Task: estimate the ML-r2SCAN result for Hf0.6Fe0.28B0.12 glass (remark: a learned potential made the glass; the modulus is about 15% above a fully relaxed glass's).
Answer: elastic modulus 102 GPa